Estimates, from a fitted model

For each compound: ML-estimated band gap [electron volts]; ML-estimated Debye θ [K]; ML-estimated static dielectric constant; ML-estimated formation enthalpy [eV/atom]; ML-estimated melting point [kelvins]
Gd2Na2Sb2Se9 1.24 189 21.7 -1.1 1053
CoO9P3 3.92 472 5.4 -2.2 1032
Mg4Sb3 0.73 229 27.4 -0.47 1219
BaZr0.5Sn0.5S3 1.54 283 34.4 -1.7 1585
RbCr0.87W1.13O6 2.08 265 14.0 -2.1 1212
P2O4.41S0.59 6.20 328 5.2 -2.0 595
Sr4Sb3S8Br 1.95 236 22.1 -1.4 1185
Sn0.99B0.01O2 3.82 554 12.6 -2.0 2136
Ge0.06Si0.94Br4 4.51 113 3.83 -1.0 300
Tl0.5GePb1.67Ba0.08S4 1.92 183 38.4 -0.53 1012
Cu6Ge4S16SiZn3 2.18 339 9.6 -0.59 1225
C2GaIr5N2 1.21 308 19.7 0.04 1619
As6Ge3Na2S22Tb2 2.37 228 11.2 -0.66 871
In15IrRb3Se26 1.73 169 11.8 -0.72 1157
Ba3C2N4 3.30 227 12.3 -0.9 1421
C4F4Se3 2.87 162 4.70 -0.47 363
NaGa0.87In0.13Te2 1.41 164 16.7 -0.71 982
Li0.3AlB14N0.7 [Imma] 1.88 1158 14.6 -0.20 2002
Ba2HfS2Se2 [I4/mmm] 1.49 230 25.5 -2.1 1776
Au2F2GeO3 1.99 227 9.1 -1.0 855
Sr0.92Mn0.08Cl2 [Fm-3m] 6.09 246 7.2 -2.7 1051
LiPbSb3Se6 0.86 183 99 -0.43 883
Fe4Ge2S9Tl2 1.57 239 13.6 -0.56 1183
Gd2O0.15Te2.85 0.86 194 22.1 -1.7 1662
barium thioaluminate (BaAl2S4) [I-4] 5.02 292 8.7 -1.8 1645
BaSc2O0.68Se3.32 1.85 265 17.0 -2.3 1708
BaCaO6WZn [Fm-3m] 3.58 382 26.2 -2.7 1878
CdSe0.81Te0.19 1.51 176 10.1 -0.68 1439
Ag3In6Se13V 1.09 168 12.0 -0.52 1081
Be0.8Cd0.2S 4.03 477 8.1 -1.1 1809
K2O3SW [C2/m] 3.58 199 7.1 -2.0 936
CdS7Si2Sr2 3.62 288 9.6 -1.4 1330